Approximate values: calculated results with some random noise added.

The approximate r2SCAN migration barrier within the (0 0 1) plane for hydrogen hopping between interstitial positions in rhombohedral LaAlO₃ (q = -1) is about 0.92 eV.
The migration barrier within the (0 0 1) plane obtained with approximate HSE06 for tungsten hopping between interstitial positions in wurtzite GaN (q = +2, unpaired electrons: 2) is about 0.4 eV.
Turning to a silicon-on-carbon antisite next to a substitutional arsenic impurity at the silicon site in 4H-SiC (remark: As_Si–Si_C can rearrange into a lower defect), the approximate HSE06 pairing energy (As_Si⁺ + Si_C⁰ + 2 e⁻ ⇌ (As_Si-Si_C)⁻, energy released on pairing) amounts to 0.53 eV.
For a Fm3̄m ZrO₂(110)/Cmc2₁ BaMgF₄(010) heterostructure, the approximate r2SCAN+rVV10 with HSE06 band edges conduction band offset of ZrO₂ with respect to BaMgF₄ is -0.58 eV.
The pairing energy (Sc_Hf⁻ + Zr_Hf⁰ ⇌ (Sc_Hf-Zr_Hf)⁻, energy released on pairing) for a substitutional zirconium impurity at the hafnium site next to a substitutional scandium impurity at the hafnium site in ferroelectric orthorhombic HfO₂, according to approximate PBE0, is about 0.59 eV.
The work per unit area to separate the interface without relaxation for a crystalline Rh/Al₂O₃ gate stack, with 7 O/nm² at the interface (remark: a learned potential made the glass), according to approximate r2SCAN, is 1.6 J/m2.
The approximate r2SCAN (Ansatz, on VASP's structure) prediction for the change in n-type Schottky barrier height of the phosphorus dopant replacing silicon at film site 1, next to 4 Ti and 1 Si atoms, in sample 1 of an amorphous Ti₀.₅₀Si₀.₅₀ contact to silicon is about 0.04 eV.
Here the pairing energy (B_N⁺ + C_N⁰ ⇌ (B_N-C_N)⁺, energy released on pairing) for a substitutional carbon impurity at the nitrogen site next to a boron-on-nitrogen antisite in hexagonal BN (remark: B_N(+1) may not be converged) is given by approximate PBE0 as about 1.9 eV.
Approximate r2SCAN predicts the migration barrier for 3D diffusion for the calcium–vacancy pair moving on the magnesium sublattice in rock-salt MgO (q = -2) to be about 2.49 eV.
The approximate r2SCAN data give the barrier to migration in the [0 1 0] direction for Li migration by the interstitial mechanism in Al2O3 (C2/m, θ-phase, charge +1) as about 0.64 eV.
For the zirconium–vacancy pair moving on the boron sublattice in zinc-blende BAs (q = -2), we find the approximate r2SCAN migration barrier for 3D diffusion to be 2.91 eV.
The approximate r2SCAN data give the total energy with the impurity replacing As in the fourth atomic layer of GaAs minus that with it at the main interface site for In₀.₂₅Ga₀.₇₅As on (001) GaAs with Sb substitution for As at the interface (1.56×10¹⁴ per cm²) as 0.00 eV.
